Surrogate-model predictions

| compound | space group | case | functional | migration barrier [eV] |
|---|---|---|---|---|
| θ-alumina | C2/m, #12 | Fe diffusing interstitially, 2+ charge state | surrogate r2SCAN meta-GGA | 0.55 |
| tetragonal tin monoxide | P4/nmm, #129 | vanadium diffusing interstitially, neutral charge state | ML-predicted r2SCAN meta-GGA | 0.82 |
| anatase titanium dioxide | I4_1/amd, #141 | H diffusing interstitially, 1- charge state | ML-estimated r2SCAN meta-GGA | 0.71 |
| zincblende gallium phosphide | F-43m, #216 | N diffusing interstitially, neutral charge state | surrogate HSE06 hybrid DFT | 1.43 |
| Ge | Fd-3m | Y migration by the interstitial mechanism, diamond-cubic, charge +1 | estimated r2SCAN meta-GGA | 1.47 |
| HfO2 | Pca21 | In migration by the interstitial mechanism, polar orthorhombic, charge +3 | estimated r2SCAN meta-GGA | 2.14 |
| β-gallium oxide | C2/m, #12 | Nb–vacancy pair moving on the Ga sublattice, 1- charge state | ML-predicted HSE06 hybrid DFT | 2.45 |
| orthorhombic yttrium fluoride | Pnma, #62 | S diffusing interstitially, 2+ charge state | estimated r2SCAN meta-GGA | 1.27 |
| zircon-type ZrSiO4 | I4_1/amd, #141 | As diffusing interstitially, 5+ charge state | ML-estimated r2SCAN meta-GGA | 1.5 |
| diamond-cubic silicon | Fd-3m, #227 | Bi–vacancy pair moving on the Si sublattice, 2- charge state | surrogate r2SCAN meta-GGA | 1.82 |
| diamond-cubic carbon | Fd-3m, #227 | Hf diffusing interstitially, 4+ charge state | ML-estimated r2SCAN meta-GGA | 2.73 |
| fluorite-type calcium fluoride | Fm-3m, #225 | Si diffusing interstitially, neutral charge state | ML-estimated r2SCAN meta-GGA | 0.9 |
| WS2 | P63/mmc | Cr migration by the interstitial mechanism, bulk 2H, charge +1 | estimated r2SCAN meta-GGA | 0.96 |
| bixbyite yttrium oxide | Ia-3, #206 | Cl–vacancy pair moving on the O sublattice, 3+ charge state | surrogate r2SCAN meta-GGA | 1.77 |
| rocksalt titanium nitride | Fm-3m, #225 | Pt–vacancy pair moving on the N sublattice | surrogate r2SCAN meta-GGA | 3.72 |
| InP | F-43m | Ru migration by the interstitial mechanism, zinc-blende, charge 0 | ML-r2SCAN meta-GGA | 0.93 |
| rhombohedral lanthanum aluminate | R-3c, #167 | Sb diffusing interstitially, 1- charge state | surrogate HSE06 hybrid DFT | 0.89 |
| hcp ruthenium | P6_3/mmc, #194 | Cu–vacancy pair moving on the Ru sublattice | ML-estimated r2SCAN meta-GGA | 2.07 |
| bcc tungsten | Im-3m, #229 | Br–vacancy pair moving on the W sublattice | surrogate r2SCAN meta-GGA | 2 |
| 4H-silicon carbide | P6_3mc, #186 | K–vacancy pair moving on the C sublattice, 2- charge state | estimated HSE06 hybrid DFT | 4.12 |
| rhombohedral lithium tantalate | R3c, #161 | S diffusing interstitially, 2- charge state | ML-estimated HSE06 hybrid DFT | 1.19 |
| ordered ferroelectric Hf0.5Zr0.5O2 | Pc, #7 | Cu diffusing interstitially, neutral charge state | ML-HSE06 hybrid DFT | 1.22 |
| rocksalt magnesium oxide | Fm-3m, #225 | P–vacancy pair moving on the O sublattice, 1+ charge state | ML-r2SCAN meta-GGA | 3 |
| zincblende aluminum arsenide | F-43m, #216 | S diffusing interstitially, neutral charge state | ML-estimated r2SCAN meta-GGA | 1.3 |
| fcc gold | Fm-3m, #225 | Ta–vacancy pair moving on the Au sublattice | ML-estimated r2SCAN meta-GGA | 1.19 |
| zincblende gallium arsenide | F-43m, #216 | C–vacancy pair moving on the As sublattice, neutral charge state | surrogate r2SCAN meta-GGA | 2.54 |
| YOF | R-3m | P migration by the interstitial mechanism, rhombohedral, charge +3 | surrogate r2SCAN meta-GGA | 1.56 |
| α-quartz germanium dioxide | P3_121, #152 | B diffusing interstitially, 1- charge state | ML-estimated r2SCAN meta-GGA | 2.21 |
| zincblende zinc selenide | F-43m, #216 | Co diffusing interstitially, 1+ charge state | ML-HSE06 hybrid DFT | 0.44 |
| hexagonal lanthanum oxide | P-3m1, #164 | Cl diffusing interstitially, 1+ charge state | ML-HSE06 hybrid DFT | 1.3 |
| SiGe | F-43m | Al migration by the interstitial mechanism, ordered zinc-blende, charge 0 | ML-predicted r2SCAN meta-GGA | 1.44 |
| AlN | P63mc | Li migration by the vacancy mechanism, wurtzite, on Al's site, paired with a vacancy of Al, charge -5 | ML-predicted HSE06 hybrid DFT | 2.16 |